These calculated values have been blurred a little, so none is exact.

The approximate LDA (VASP, on a learned potential's structure, mesh ang: 32) prediction for the segregation energy per point defect of a Σ11(113) grain boundary in Rh with S in hole 1 is -0.76 eV.
For a system consisting of P on Si's site next to interstitial H in zinc-blende SiGe (F-43m, an ordered alloy) (remark: P_Si(+1) can rearrange into a lower defect), the approximate HSE06 complex binding energy for neutral pair from neutral constituents (isolated defects minus complex) is 1.1 eV.
We consider orthorhombic IrGe(101)/InSe(0001) (P6̄m2) (remark: this method failed a lab check: a barrier's change between two metals on one substrate), for which the approximate r2SCAN+rVV10 with HSE06 band edges electron injection barrier is about 0.4 eV.
In approximate r2SCAN, the E_rel (lowest found at r = 3.81 Å, q = +3, zero at the nearest pair) associated with a V_O-Ta_Sn pair in rutile tin dioxide (#136) is 0.2 eV.
With approximate r2SCAN+rVV10 (Ansatz, mesh ang: 32), the segregation energy per point defect for the N-doped Co Σ11(113) grain boundary (interstitial site 1, 2-fold cell) is -0.59 eV.
Density functional theory with approximate r2SCAN puts the trap level E_t − E_v (+/0) for a Si_Ga-Li_Ga pair in gallium nitride (GaN) at -0.25 eV.
The relative energy when substituting for Si in the 5th Si atomic layer (main interface site = 0) for substitutional B on Ge or Si sites at the Ge/Si(110) interface (1.59×10¹⁴ cm⁻²), according to approximate r2SCAN, is about 0.4 eV.
In approximate r2SCAN, the highest TS energy among impurity hops associated with vacancy-mediated P diffusion on the As sublattice in gallium arsenide (GaAs) (q = +1) is about 2.66 eV.
